## Sr<sub>2</sub>TeO<sub>5</sub> (C2/c)
ML-r2SCAN+SOC results
spin-orbit-induced spin splitting in the conduction band: 0.0 meV

## BeSnAsP (Cc)
ML-r2SCAN+SOC results
spin-orbit-induced spin splitting in the conduction band: 3.6 meV

## Zn<sub>4</sub>As<sub>2</sub>Se (Cc)
ML-r2SCAN+SOC results
spin-orbit-induced spin splitting in the conduction band: 0.0 meV

## Ca10N5Br4Cl (R-3m)
ML-r2SCAN+SOC results
spin-orbit-induced spin splitting in the conduction band: 0.0 meV